Estimates, from a fitted model

# ML-estimated E_g [eV]; ML-estimated formation enthalpy [eV/atom]
Yb2PbSe4: 1.05 -1.50
Mg2BeSb2: 0.66 -0.31
AgBi3Se5: 0.38 -0.29
BiTeI0.97Br0.03O3: 2.36 -1.06
K3Bi3As4O16: 3.31 -1.62
MgCu2GeTe4 (space group #82): 0.95 -0.35
RbGa5Zn4Se12: 2.42 -0.87
GdMnSe2O7 (space group P21/m): 4.03 -1.91
K0.8Na1.2SbCuS3: 1.86 -0.81
ZnFe2Te4: 0.25 -0.27
Yb2InN3 (space group #15): 2.08 -1.23
Gd2VBiO7: 2.95 -2.88
KS0.15BrO2.85: 4.79 -0.83
As3Ir0.94Ru0.06: 0.61 -0.49
ZnWS4: 2.09 -0.60
CsPbBr0.91Cl2.09: 2.72 -1.59
Cd0.98Bi0.02S: 2.41 -0.76
In1.01Ag0.3Se2.7: 1.24 -0.43
Ba1.4112Sr0.3528H2.529I: 3.06 -1.09
K3La0.03Ce0.97Cl6: 3.50 -2.44
Cs3Zn5Si2P7: 1.73 -0.53
Be3P2: 1.56 -0.49
RbPdF2Br: 2.12 -1.81
K2Se2O7: 4.60 -1.27